# Properties predicted by machine learning (not calculations)

When BiCoCaO4 (#14) is calculated with ML-HSE06, the estimated bandgap is 2.61 eV.
We ran ML-HSE06 on V2RuTlO8 (#160) and found that its estimated bandgap is 1.40 eV.
When Mg3Zr2GeCN4 (Fddd) is calculated with ML-HSE06, the estimated bandgap is 0.54 eV.
We ran ML-DD-r2SCANH with spin-orbit coupling on Co2NiCaO6 (#5) and found that its estimated bandgap is 2.57 eV.
When PdMg15S16 (#229) is calculated with ML-HSE06, the estimated bandgap is 1.78 eV.
When PbMgS (P21/m) is calculated with ML-HSE06, the estimated bandgap is 0.00 eV.
When V3LiNa2O9 (#65) is calculated with ML-HSE06, the estimated bandgap is 4.37 eV.
When CsAcCdTe3 (Cmcm) is calculated with ML-HSE06, the estimated bandgap is 2.41 eV.
When AcYN3 (C2/m) is calculated with ML-DD-r2SCANH with spin-orbit coupling, the estimated bandgap is 1.29 eV.
When RbH2PO2 (Pnma) is calculated with ML-HSE06, the estimated bandgap is 6.94 eV.
When GaNaGeS4 (#14) is calculated with ML-HSE06, the estimated bandgap is 3.65 eV.
We ran ML-HSE06 on Li3TcGd(P2O7)2 (P1) and found that its estimated bandgap is 3.36 eV.
When LaNi6Te5Pd (#160) is calculated with ML-HSE06, the estimated bandgap is 0.00 eV.
We ran ML-HSE06 on Al6In17ScO36 (#1) and found that its estimated bandgap is 3.48 eV.
We ran ML-PBE0 on Ga3O4Cl (Cmcm) and found that its estimated bandgap is 5.35 eV.
When ErNa3I6 (#5) is calculated with ML-HSE06 (remark: 4f levels left out), the estimated bandgap is 4.47 eV.
We ran ML-HSE06 on V2Ba8Te2Se9 (#12) and found that its estimated bandgap is 1.80 eV.
When Ti2HfCa2Sr4O12 (#8) is calculated with ML-HSE06, the estimated bandgap is 4.04 eV.
When AlBiAg2S4 (#31) is calculated with ML-HSE06, the estimated bandgap is 2.00 eV.
We ran ML-HSE06 on MnNbP2O6 (#14) and found that its estimated bandgap is 1.66 eV.
When In3Tl2K5As2Cl4F12 (#9) is calculated with ML-HSE06, the estimated bandgap is 3.23 eV.
We ran ML-HSE06 on FeGa2Ge (P63/mmc) and found that its estimated bandgap is 0.00 eV.
We ran ML-HSE06 on AlPr2O3N (#71) (remark: 4f levels left out) and found that its estimated bandgap is 1.88 eV.
We ran ML-HSE06 on GaSc2Sr2BaAgAs2O5 (#74) and found that its estimated bandgap is 1.50 eV.
When EuAu(OH)4·H2O (#2) is calculated with ML-HSE06, the estimated bandgap is 2.37 eV.
We ran ML-HSE06 on AuPuO5C (#194) and found that its estimated bandgap is 3.13 eV.
When NaIrO4 (C2/m) is calculated with ML-HSE06, the estimated bandgap is 1.47 eV.
When BOF (#29) is calculated with ML-HSE06, the estimated bandgap is 9.94 eV.
We ran ML-HSE06+D3 on NiCu4CoF18 (#2) and found that its estimated bandgap is 1.34 eV.
We ran ML-HSE06 on Dy2Ca2Ge7S2O17 (#134) (remark: 4f levels left out) and found that its estimated bandgap is 3.89 eV.
When La2CeRb3Se6 (#12) is calculated with ML-HSE06, the estimated bandgap is 3.09 eV.
We ran ML-HSEsol on Pt3Ni13Co3Y3 (#160) and found that its estimated bandgap is 0.00 eV.